Predictions of a model fitted to DFT.

Q: What does ML-r2SCAN+rVV10 give for a neutral As vacancy in CsK3CdAsP (R3m) (As-rich)?
A: The formation energy is 2.51 eV.

Task: estimate the ML-r2SCAN meta-GGA result for a neutral O vacancy in Ba2BeNbO6 (Fm-3m) (O-rich).
Answer: formation energy -0.51 eV

Q: What does ML-r2SCAN meta-GGA give for a neutral O vacancy in PbTi2O6 (Pmm2) (O-rich)?
A: The formation energy is 1.43 eV.

Q: What does ML-r2SCAN+rVV10 give for V$_{O}^{0}$ in orthorhombic Cs$_2$KPuO$_5$ (Immm, orthorhombic) (O-rich)?
A: The formation energy is 2.50 eV.

Q: What does ML-r2SCAN meta-GGA give for V$_{O}^{0}$ in triclinic Y$_8$MnSc$_7$O$_{24}$ (P$\bar{1}$, triclinic) (O-rich)?
A: The formation energy is 4.78 eV.

Q: What does ML-r2SCAN+rVV10 give for V$_{S}^{0}$ in tetragonal Cd$_2$SO (P$\bar{4}$m2, tetragonal) (S-rich)?
A: The formation energy is 2.15 eV.

Task: estimate the ML-r2SCAN meta-GGA result for V$_{O}^{0}$ in tetragonal GdTl$_2$O$_4$Br (P4/mmm, tetragonal) (O-rich).
Answer: formation energy 2.14 eV

Q: What does ML-r2SCAN+rVV10 give for a neutral Ge vacancy in Au2GeS3 (Cmc21) (Ge-rich)?
A: The formation energy is 2.64 eV.

Q: What does ML-r2SCAN meta-GGA give for V$_{Ge}^{0}$ in tetragonal AgGe$_9$Sn$_2$ (P4/mmm, tetragonal) (Ge-rich)?
A: The formation energy is 0.49 eV.

Q: What does ML-r2SCAN meta-GGA give for V$_{O}^{0}$ in tetragonal Nd$_2$AlO$_3$N (I4mm, tetragonal) (O-rich)?
A: The formation energy is 6.24 eV.

Q: What does ML-r2SCAN meta-GGA give for a neutral Cu vacancy in Cu2NbTe4 (I-42m) (Cu-rich)?
A: The formation energy is 1.08 eV.

Q: What does ML-r2SCAN meta-GGA give for V$_{Tc}^{0}$ in triclinic LaTcGe$_2$ (P$\bar{1}$, triclinic) (Tc-rich)?
A: The formation energy is 0.91 eV.

Q: What does ML-r2SCAN meta-GGA give for V$_{In}^{0}$ in rhombohedral BiInO$_2$ (R$\bar{3}$m, rhombohedral) (In-rich)?
A: The formation energy is 3.15 eV.

Task: estimate the ML-r2SCAN meta-GGA result for V$_{F}^{0}$ in orthorhombic Sr$_3$Sc(CO$_3$)F$_7$ (Cmcm, orthorhombic) (F-rich).
Answer: formation energy 6.47 eV

Task: estimate the ML-r2SCAN meta-GGA result for V$_{S}^{0}$ in trigonal Ta$_7$B$_8$S$_8$ (P3m1, trigonal) (S-rich).
Answer: formation energy 3.28 eV

Q: What does ML-r2SCAN meta-GGA give for V$_{Hg}^{0}$ in monoclinic Cu$_2$HgSiTe$_4$ (C2/c, monoclinic) (Hg-rich)?
A: The formation energy is 0.46 eV.

Q: What does ML-r2SCAN meta-GGA give for a neutral N vacancy in GeTiN2 (R-3m) (N-rich)?
A: The formation energy is 1.15 eV.

Task: estimate the ML-HSE06 hybrid DFT result for V$_{O}^{0}$ in monoclinic Ca$_3$In$_2$(AsO$_4$)$_4$ (P2$_1$/c, monoclinic) (O-rich).
Answer: formation energy 2.22 eV

Task: estimate the ML-r2SCAN meta-GGA result for a neutral missing iron atom in orthorhombic TbFe4Si2 (Pnnm, orthorhombic) (iron chemical potential at its upper limit).
Answer: formation energy 1.66 eV

Q: What does ML-r2SCAN meta-GGA give for V$_{N}^{0}$ in monoclinic Sr$_5$Si$_2$N$_6$ (C2/m, monoclinic) (N-rich)?
A: The formation energy is 3.40 eV.

Q: What does ML-r2SCAN meta-GGA give for a neutral S vacancy in Tb4CuS3 (R-3m) (S-rich)?
A: The formation energy is 4.85 eV.

Q: What does ML-r2SCAN meta-GGA give for a neutral O vacancy in Na5InO4 (Pbca) (O-rich)?
A: The formation energy is 3.78 eV.

Q: What does ML-r2SCAN+U give for V$_{O}^{0}$ in orthorhombic Mo$_3$O$_8$ (Pbam, orthorhombic) (O-rich)?
A: The formation energy is 3.67 eV.

Task: estimate the ML-r2SCAN meta-GGA result for a neutral Te vacancy in Sc3Bi2Te (P63/mmc) (Te-rich).
Answer: formation energy 4.13 eV